Mo(110)/YF3(010) stack
functional: ML-r²SCAN+rVV10 with HSE06 band edges
electron barrier: 3.44 eV